Machine-learning estimates, not calculations

1. m-HfO2, C_Hf substitution paired with an extra, interstitial H atom: ML-HSE06 complex binding energy, C_Hf(-2) + H_i(-1) → C_Hf–H_i(-3) 1.91 eV